Machine-learning estimates, not calculations

## P63/mmc Ti(10-10) on R-3 ZnSnF6(01-12)
ML-r2SCAN+rVV10 results
remark: this method failed a lab check: work of separation
interfacial work of separation: 4.4 J/m^2

## trigonal Ag₂F(101̄0) deposited on cubic Al(111)
ML-r2SCAN+rVV10 results
interfacial work of separation: 2.3 J/m^2

## hexagonal WB₂(0001) deposited on hexagonal Mg(101̄1)
ML-r2SCAN+rVV10 results
interfacial work of separation: 3.1 J/m^2

## cubic GaAs(111)A deposited on orthorhombic La₄O₄Se₃(100)
ML-r2SCAN+rVV10 results
interfacial work of separation: 0.6 J/m^2